Machine-learning estimates, not calculations

NdZn(110) on top of MgTe(11-20) by ML-predicted r2SCAN+rVV10 (remark: this method failed a lab check: work of separation) => work of separation 1.03 J/m²
ScB12(100) on top of ZrTe(10-10) by ML-predicted r2SCAN+rVV10 => work of separation 0.68 J/m²
VRh3(110) on top of CuAlS2(110) by ML-predicted r2SCAN+rVV10 (remark: this method failed a lab check: work of separation) => work of separation 2.76 J/m²
ZrSi(001) on top of Pd2Ge(11-21) by ML-predicted r2SCAN+rVV10 => work of separation 2.96 J/m²
Na4OI2(001) on top of SrCeN2(10-14) by ML-predicted r2SCAN+rVV10 => work of separation 0.36 J/m²
P4/mmm SrNb4O6(001) on Fd-3m ZnAl2O4(100) by ML-predicted r2SCAN+rVV10 (remark: this method failed a lab check: work of separation) => work of separation 2.53 J/m²
P63/mmc Mg(10-11) on Pbcn W2C(010) by ML-predicted r2SCAN+rVV10 => work of separation 3.2 J/m²
Nb3Au(111) on top of Ru(0001) by ML-predicted r2SCAN+rVV10 => work of separation 4.88 J/m²
Pt(111) on top of YB4(100) by ML-predicted r2SCAN+rVV10 => work of separation 3.83 J/m²
NbB(010) on top of Ca3PN(100) by ML-predicted r2SCAN+rVV10 (remark: this method failed a lab check: work of separation) => work of separation 2.06 J/m²
Rh(100) on top of monoclinic MoO2(100) by ML-predicted r2SCAN+rVV10 => work of separation 2.17 J/m²
SiTe2(10-10) on top of GaP(111)B by ML-predicted r2SCAN+rVV10 (remark: this method failed a lab check: work of separation) => work of separation 0.97 J/m²
Zr3Al3C5(0001) on top of YP(100) by ML-predicted r2SCAN+rVV10 => work of separation 1.58 J/m²
P4/nmm PbClF(001) on Fm-3m CaTe(100) by ML-predicted r2SCAN+rVV10 => work of separation 0.26 J/m²
Pnma TiB(101) on I4/mcm Ta2B(101) by ML-predicted r2SCAN+rVV10 => work of separation 4.52 J/m²
F-43m GaP(110) on P42/mnm MgF2(100) by ML-predicted r2SCAN+rVV10 => work of separation 0.35 J/m²